{"compound": "CaSn3 on Ge(001)", "method": "ML-r2SCAN meta-GGA", "interfacial energy [J/m²]": 0.22}
{"compound": "V₃Rh on a CdS (000-1) substrate", "method": "ML-r2SCAN meta-GGA", "interfacial energy [J/m²]": 0.47}
{"compound": "Zn on AlSb(110)", "method": "ML-r2SCAN meta-GGA", "interfacial energy [J/m²]": 0.68}
{"compound": "TiCu2Al on AlGaAs2(001)", "method": "ML-r2SCAN meta-GGA", "interfacial energy [J/m²]": 0.95}
{"compound": "WIr₃ on a BP (001) substrate", "method": "ML-r2SCAN meta-GGA", "interfacial energy [J/m²]": 1.76}
{"compound": "HfSi₂ on a CdS (0001) substrate", "method": "ML-r2SCAN meta-GGA", "interfacial energy [J/m²]": -0.77}
{"compound": "LaOs₂ on a H-terminated diamond (110) substrate", "method": "ML-r2SCAN meta-GGA", "interfacial energy [J/m²]": 0.14}
{"compound": "NbRh on 3C-SiC(001)", "method": "ML-r2SCAN meta-GGA", "interfacial energy [J/m²]": 1.34}
{"compound": "Pt on a CdZnTe₂ (001) substrate", "method": "ML-r2SCAN meta-GGA", "interfacial energy [J/m²]": 0.35}
{"compound": "LaPd₅ on a GaP (110) substrate", "method": "ML-r2SCAN meta-GGA", "interfacial energy [J/m²]": -0.06}
{"compound": "LaCo₅ on a c-BN (001) substrate", "method": "ML-r2SCAN meta-GGA", "interfacial energy [J/m²]": 3.33}
{"compound": "HfSi₂ on an AlGaSb₂ (001) substrate", "method": "ML-r2SCAN meta-GGA", "interfacial energy [J/m²]": 0.60}
{"compound": "Sc₅Si₃ on a Si (110) substrate, with Ag segregated at the interface", "method": "ML-r2SCAN meta-GGA", "interfacial energy [J/m²]": 0.69}
{"compound": "Cu₂As on an InP (110) substrate", "method": "ML-r2SCAN meta-GGA", "interfacial energy [J/m²]": 0.44}
{"compound": "Rh3Se8 on ZnS(110)", "method": "ML-r2SCAN meta-GGA", "interfacial energy [J/m²]": 0.93}
{"compound": "Zn on an InAlP₂ (110) substrate", "method": "ML-r2SCAN meta-GGA", "interfacial energy [J/m²]": 0.58}